Machine-learning estimates, not calculations

When C on O's site next to F on O's site in rhombohedral LaAlO3 [R-3c] is calculated with estimated HSE06 (remark: shallow levels aren't counted), the ε(0/+) − Ev is 2.77 eV.